Compound & Symmetry & Method & Result \\
\hline
Sc$_{2}$InGaN$_{4}$ & C2/m, #12 & ML-r2SCAN, quasi-harmonic to first order & r2SCAN-calculated average linear thermal expansivity at T = 300 K 8.0 ppm/°C \\
Sr$_{2}$YZr$_{15}$Se$_{3}$S$_{12}$ & P4/mmm, #123 & ML-r²SCAN & average linear thermal expansivity at T = 300 K 10.2 ppm/°C \\
NaTi$_{3}$N$_{4}$ & Cmmm, #65 & ML-r2SCAN, quasi-harmonic to first order & r2SCAN-calculated average linear thermal expansivity at T = 300 K 10.8 ppm/°C \\
Ru4Ir5 & I4/mmm & ML-r²SCAN & average linear thermal expansivity at T = 300 K 6.5 ppm/°C \\